Surrogate-model predictions

| formula | method | remark | result |
|---|---|---|---|
| Pm-3m Pd3Sn(111) on Pm-3m ScRh3(111) | ML-predicted r²SCAN+rVV10 | - | separation work 3.82 J m-2 |
| CaAgP(10-10) with a tantalum(110) overlayer | ML-predicted r²SCAN+rVV10 | this method failed a lab check: work of separation | separation work 3.13 J m-2 |
| Mo3Al2C(110) with a SmRh(110) overlayer | ML-predicted r²SCAN+rVV10 | - | separation work 3.34 J m-2 |
| Ag3Sn(021) with a tin(100) overlayer | ML-predicted r²SCAN+rVV10 | - | separation work 1.21 J m-2 |
| magnesium(0001) on top of TiSi-terminated pentatitanium trisilicide (0001) | ML-predicted r²SCAN+rVV10 | this method has passed no lab check, and failed one on pairs that react | ideal work of separation (W_sep) 1.81 J m-2 |
| Pnma PtGe(011) on P63/mmc YCuO2(10-10) | ML-predicted r²SCAN+rVV10 | this method failed a lab check: work of separation | separation work 0.95 J m-2 |
| YGa2(0001) with an Ag3Sn(100) overlayer | ML-predicted r²SCAN+rVV10 | - | separation work 2.23 J m-2 |
| P63/mmc TiSe(10-10) on P63/mmc BaAgSb(0001) | ML-predicted r²SCAN+rVV10 | this method failed a lab check: work of separation | separation work 0.48 J m-2 |
| actinium dihydride (110) with a Hf5Al3N(10-10) overlayer | ML-predicted r²SCAN+rVV10 | - | separation work 1.3 J m-2 |
| lanthanum scandate (001) with a potassium zinc fluoride (110) overlayer | ML-predicted r²SCAN+rVV10 | - | separation work 2.19 J m-2 |
| lanthanum(001) on top of N-terminated tungsten carbide-type tantalum nitride (10−12) | ML-predicted r²SCAN+rVV10 | this method has passed no lab check, and failed one on pairs that react | ideal work of separation (W_sep) 3.27 J m-2 |
| titanium trialuminide (101) with a V3Sn(110) overlayer | ML-predicted r²SCAN+rVV10 | - | separation work 4.48 J m-2 |
| hafnium(0001) with a vanadium(110) overlayer | ML-predicted r²SCAN+rVV10 | - | separation work 4.36 J m-2 |
| hafnium trisulfide (001) with a FeAl6(100) overlayer | ML-predicted r²SCAN+rVV10 | this method failed a lab check: work of separation | separation work 1.17 J m-2 |
| zinc gallium telluride (100) with a NbGa3(112) overlayer | ML-predicted r²SCAN+rVV10 | this method failed a lab check: work of separation | separation work 0.79 J m-2 |
| Nb3Au(100) with a tantalum(100) overlayer | ML-predicted r²SCAN+rVV10 | - | separation work 4.47 J m-2 |